# Neural-network predictions for real and hypothetical materials

rhombohedral Ir3CrNa4S8 (No. 166), Cr(Na) center, at the defect's most favorable μ limit
functional: ML-r²SCAN with HSE06 band edges
remark: further charges may be stable
formation energy with Fermi level in mid gap: 1.31 eV

Cu3POSe3 (Cm), interstitial Se, in the growth that favours it most
functional: ML-r²SCAN with HSE06 band edges
remark: further charges may be stable
formation energy with Fermi level in mid gap: 1.92 eV

monoclinic RuIn2Ba2O7 (No. 9), In(Ba) center, at the defect's most favorable μ limit
functional: ML-r²SCAN with HSE06 band edges
remark: further charges may be stable
formation energy with Fermi level in mid gap: 1.28 eV

monoclinic Cu4KAsS4 (No. 4), B(i) center, at the defect's most favorable μ limit
functional: ML-r²SCAN with HSE06 band edges
remark: further charges may be stable
formation energy with Fermi level in mid gap: 2.90 eV

tetragonal calcium fluorochloride (No. 129), H(i) center
functional: an ML model of the study of a defect (r²SCAN+rVV10, against HSE06's band edges)
remark: further charges may be stable
defect's formation energy in mid-gap, under the growth that favours it: 2.66 eV

foordite (Nb₂SnO₆), Tb substituting for Sn, in the growth that favours it most
functional: ML-r²SCAN with HSE06 band edges
remark: further charges may be stable
formation energy with Fermi level in mid gap: 0.66 eV

Ge (Fd-3m), interstitial Zn
functional: an ML model of the study of a defect (r²SCAN, against HSE06's band edges)
remark: further charges may be stable
defect's formation energy in mid-gap, under the growth that favours it: 2.47 eV

triclinic Ba8Hf3Si12P17Au (No. 2), V(Si) center, at the defect's most favorable μ limit
functional: ML-r²SCAN with HSE06 band edges
remark: further charges may be stable
formation energy with Fermi level in mid gap: 0.96 eV

Lu3Mn5O14 (R-3m), interstitial Mn, in the growth that favours it most
functional: ML-r²SCAN with HSE06 band edges
remark: further charges may be stable
formation energy with Fermi level in mid gap: 1.99 eV

Sr3Ta6Si4O26 (P-62m), F on O's site, in the growth that favours it most
functional: ML-r²SCAN with HSE06 band edges
remark: further charges may be stable
formation energy with Fermi level in mid gap: -1.61 eV

ZnGa2SiAs4 (I-42m), N on Ga's site, in the growth that favours it most
functional: ML-r²SCAN with HSE06 band edges
remark: further charges may be stable
formation energy with Fermi level in mid gap: 4.11 eV

AuGaSiO5 (P2/m), Ru on Si's site, in the growth that favours it most
functional: ML-r²SCAN with HSE06 band edges
remark: further charges may be stable
formation energy with Fermi level in mid gap: 2.10 eV

LaAgSe2 (P212121), Cl on Se's site, in the growth that favours it most
functional: ML-r²SCAN with HSE06 band edges
remark: further charges may be stable
formation energy with Fermi level in mid gap: 0.96 eV

orthorhombic PdK2Sb2 (No. 63), B(i) center
functional: an ML model of the study of a defect (r²SCAN, against HSE06's band edges)
remark: further charges may be stable
defect's formation energy in mid-gap, under the growth that favours it: 2.66 eV

cubic NbAg3Se4 (No. 215), F(Se) center, at the defect's most favorable μ limit
functional: ML-r²SCAN+rVV10 with HSE06 band edges
remark: further charges may be stable
formation energy with Fermi level in mid gap: 2.23 eV

tetragonal ordered Mg0.25Hg0.25Cd0.5Se (No. 121), Sc(Mg) center, at the defect's most favorable μ limit
functional: ML-r²SCAN+rVV10 with HSE06 band edges
remark: further charges may be stable
formation energy with Fermi level in mid gap: 0.29 eV

Mg2Si2AsP3 (C2), S on As's site, in the growth that favours it most
functional: ML-r²SCAN with HSE06 band edges
remark: further charges may be stable
formation energy with Fermi level in mid gap: 1.02 eV

SiS2 (P21/c), Cr on Si's site, in the growth that favours it most
functional: ML-r²SCAN+rVV10 with HSE06 band edges
remark: further charges may be stable
formation energy with Fermi level in mid gap: 1.30 eV

tetragonal GeB2Te (No. 122), Br(Te) center, at the defect's most favorable μ limit
functional: ML-r²SCAN+rVV10 with HSE06 band edges
remark: further charges may be stable
formation energy with Fermi level in mid gap: 2.41 eV

tetragonal AgBaSeF (No. 129), Sr(Ag) center, at the defect's most favorable μ limit
functional: ML-r²SCAN with HSE06 band edges
remark: further charges may be stable
formation energy with Fermi level in mid gap: 2.11 eV

rhombohedral NdGaS3 (No. 155), V(Ga) center, at the defect's most favorable μ limit
functional: ML-r²SCAN with HSE06 band edges
remark: further charges may be stable
formation energy with Fermi level in mid gap: 1.34 eV

tetragonal Al2CdF8 (No. 86), H(i) center
functional: an ML model of the study of a defect (r²SCAN+rVV10, against HSE06's band edges)
remark: further charges may be stable
defect's formation energy in mid-gap, under the growth that favours it: 0.54 eV

MgCd4S5 (I-4), As on S's site, in the growth that favours it most
functional: ML-r²SCAN+rVV10 with HSE06 band edges
remark: further charges may be stable
formation energy with Fermi level in mid gap: 1.36 eV

monoclinic ordered BeSiAs0.5P1.5 (No. 5), H(i) center
functional: an ML model of the study of a defect (r²SCAN, against HSE06's band edges)
remark: further charges may be stable
defect's formation energy in mid-gap, under the growth that favours it: 1.87 eV

AgMg2GaSe4 (I-42m), Ag on Mg's site, in the growth that favours it most
functional: ML-r²SCAN with HSE06 band edges
remark: further charges may be stable
formation energy with Fermi level in mid gap: 0.28 eV

monoclinic IrAl4O8 (No. 12), C(O) center, at the defect's most favorable μ limit
functional: ML-r²SCAN with HSE06 band edges
remark: further charges may be stable
formation energy with Fermi level in mid gap: 5.47 eV

tetragonal Ga2CuAsTe2 (No. 119), V(Cu) center, at the defect's most favorable μ limit
functional: ML-r²SCAN with HSE06 band edges
remark: further charges may be stable
formation energy with Fermi level in mid gap: -0.17 eV

orthorhombic SnSc2O5 (No. 63), Sn(Sc) center, at the defect's most favorable μ limit
functional: ML-r²SCAN with HSE06 band edges
remark: further charges may be stable
formation energy with Fermi level in mid gap: -0.60 eV

Sr6ZrO8 (Fm-3m), Al on Zr's site, in the growth that favours it most
functional: ML-r²SCAN with HSE06 band edges
remark: further charges may be stable
formation energy with Fermi level in mid gap: 1.26 eV

LiCuO (I4/mmm), N on O's site, in the growth that favours it most
functional: ML-r²SCAN with HSE06 band edges
remark: further charges may be stable
formation energy with Fermi level in mid gap: 3.14 eV

trigonal magnesium telluride (No. 154), F(Te) center
functional: an ML model of the study of a defect (r²SCAN+rVV10, against HSE06's band edges)
remark: further charges may be stable
defect's formation energy in mid-gap, under the growth that favours it: 1.33 eV

Cd4SeS3 (Pmn21), Dy on Cd's site
functional: an ML model of the study of a defect (r²SCAN+rVV10, against HSE06's band edges, with one trapped carrier's self-interaction removed)
remark: further charges may be stable
defect's formation energy in mid-gap, under the growth that favours it: 0.35 eV